Surrogate-model predictions

Q: What does ML-predicted HSE06 give for Sn at a Zn site beside a C_S substitution in zinc-blende ZnS?
A: The association energy for C_S(-2) + Sn_Zn(+2) → C_S–Sn_Zn(0) is 2.89 eV.

Task: estimate the ML-estimated HSE06 result for a single P atom replacing Ca with substitutional Hf on the Ca site as its nearest neighbour in alpha-CaF2.
Answer: reaction energy gain for Hf_Ca(+1) + P_Ca(-1) → Hf_Ca–P_Ca(0) 1.85 eV

Task: estimate the ML-estimated HSE06 result for Re replacing a Hf atom paired with a Li_i interstitial in monoclinic HfO2 (space group P21/c).
Answer: binding energy in the neutral charge state 1.15 eV

Q: What does ML-estimated HSE06 give for a single Na interstitial adjacent to Ga substituting for O in wurtzite ZnO (space group P63mc)?
A: The energy released by the reaction Ga_O(-1) + Na_i(+1) → Ga_O–Na_i(0) is 0.83 eV.

Q: What does surrogate HSE06 give for zinc substituting for silicon paired with a nitrogen atom at an interstitial site in c-Si?
A: The binding energy (attraction positive) for Zn_Si(-1) + N_i(0) → Zn_Si–N_i(-1) is 1.57 eV.

Q: What does ML-HSE06 give for Hf replacing a Ga atom next to substitutional Li on the Ga sublattice in wurtzite GaN?
A: The Fermi-level-dependent binding energy at mid-gap is 1.19 eV.

Task: estimate the estimated HSE06 result for interstitial Na beside substitutional Al on the Cd sublattice in zinc-blende CdTe (space group F-43m).
Answer: binding energy with the Fermi level at mid-gap -0.33 eV

Task: estimate the estimated HSE06 result for the Hf_In-Cu_i pair in cubic In2O3.
Answer: E_B (neutral) -0.25 eV

Task: estimate the ML-estimated HSE06 result for an O interstitial paired with a Si atom at an interstitial site in SiGe, ordered as zinc blende (the real alloy is random).
Answer: binding energy with the Fermi level at mid-gap 0.91 eV

Task: estimate the ML-predicted HSE06 result for Al replacing a Zr atom next to interstitial N in HfZrO4 (space group Pc) (an ordered alloy).
Answer: binding energy of the pair in charge state +4 2.95 eV

Task: estimate the ML-predicted HSE06 result for a Li_i interstitial beside interstitial hydrogen in diamond (C).
Answer: energy lowering upon pairing, H_i(-1) + Li_i(+1) → H_i–Li_i(0) 3.09 eV

Q: What does estimated HSE06 give for the nearest-neighbour configuration of the N-on-O substitution and the Si monovacancy in α-quartz SiO2?
A: The binding energy of the neutral pair is 3.3 eV.

Task: estimate the ML-predicted HSE06 result for Sc on the Si sublattice directly beside one Be atom in an interstitial position in hafnon, HfSiO4.
Answer: pair binding energy at total charge -3 -0.12 eV

Task: estimate the surrogate HSE06 result for the V_Si defect immediately neighbouring Sb substituting for Si in 4H-SiC.
Answer: defect-pair binding energy for Sb_Si(+1) + v_Si(-1) → Sb_Si–v_Si(0) 0.76 eV

Task: estimate the ML-HSE06 result for the Fe_Al-Zn_La pair in rhombohedral LaAlO3.
Answer: binding energy of the pair in charge state +1 0.59 eV

Task: estimate the estimated HSE06 result for Cl on As's site next to Ti on Ga's site in zinc-blende GaAs.
Answer: complex binding energy with E_F at the conduction band's bottom 0.64 eV